Q: What does ML-r2SCAN meta-GGA give for the (0 1 0) face of InLiGeS4 (Pnma)?
A: The ionization potential is 6.4 eV.

Q: What does ML-r²SCAN+rVV10 give for the (1 0 0) face of ScTeCl (Pca21)?
A: The ionization potential is 6.0 eV.

Task: estimate the ML-r2SCAN meta-GGA result for the (1 1 -1) face of ordered Si0.5Sn0.5O2 (P2/c).
Answer: ionization potential 7.6 eV

Task: estimate the ML-r2SCAN meta-GGA result for the (2 1 1) face of SnBaCs2Te4 (I-42m).
Answer: ionization potential 4.3 eV

Q: What does ML-r²SCAN+rVV10 give for the (0001) face of SiAs4S8 (P-31m)?
A: The ionization potential is 5.7 eV.

Q: What does ML-r²SCAN+rVV10 give for the (101) surface of Mg2In2Se2S3 (Pnna)?
A: The ionization potential is 5.9 eV.

Task: estimate the ML-r2SCAN meta-GGA result for the (01-12) face of UPb2RaRb2S9 (P-3c1).
Answer: ionization potential 5.0 eV

Q: What does ML-r²SCAN+rVV10 give for the (0 0 1) face of C14H20N2O2 (P21/c)?
A: The ionization potential is 5.0 eV.

Q: What does ML-r2SCAN meta-GGA give for the (0 1 0) face of Zn2Y2NaAsS4 (P-1)?
A: The ionization potential is 4.5 eV.

Q: What does ML-r²SCAN+rVV10 give for the (1 0 2) face of ordered BeSe0.5Te0.5 (I-42d)?
A: The ionization potential is 5.8 eV.

Task: estimate the ML-r2SCAN meta-GGA result for the (11-20) surface of Ga3AsTe3 (R3c).
Answer: ionization potential 5.2 eV

Task: estimate the ML-r²SCAN+rVV10 result for the (0 0 1) face of AgGd2O6P (P21).
Answer: ionization potential 5.7 eV

Q: What does ML-r2SCAN meta-GGA give for the (010) surface of Zn3Ti2O7 (Cmc21)?
A: The ionization potential is 6.8 eV.

Q: What does ML-r2SCAN meta-GGA give for the (1 0 0) face of InAgRb2F6 (Fm-3m)?
A: The ionization potential is 5.1 eV.

Q: What does ML-r²SCAN+rVV10 give for the (1 1 3) face of Be2ZnTe3 (P42/mnm)?
A: The ionization potential is 5.5 eV.

Q: What does ML-r2SCAN meta-GGA give for the (2 0 1) face of V2CuO6 (P21/c)?
A: The ionization potential is 7.7 eV.

Q: What does ML-r²SCAN+rVV10 give for the (2-1-12) face of PrSiS3 (P-31m) (remark: 4f levels left out)?
A: The ionization potential is 5.8 eV.

Q: What does ML-r2SCAN meta-GGA give for the (110) surface of BaHg2F6 (P42/mnm)?
A: The ionization potential is 7.3 eV.

Q: What does ML-r²SCAN+rVV10 give for the (12-1) surface of GeAs2SeS4 (P21/m)?
A: The ionization potential is 5.8 eV.

Q: What does ML-DFT (PBEsol) give for the (001) surface of Y3SbO7 (P-1)?
A: The ionization potential is 5.4 eV.

Q: What does ML-r2SCAN meta-GGA give for the (1 0 2) face of Be2GeC2 (P42/nmc)?
A: The ionization potential is 4.2 eV.

Task: estimate the ML-r2SCAN meta-GGA result for the (1 1 -1) face of Ca24SbHf5O36 (P21).
Answer: ionization potential 2.7 eV

Task: estimate the ML-r2SCAN meta-GGA result for the (0 1 0) face of OsTeSe (Pbca).
Answer: ionization potential 4.8 eV

Q: What does ML-r2SCAN meta-GGA give for the (1 1 -2) face of Al2Zn2Te5 (C2)?
A: The ionization potential is 5.5 eV.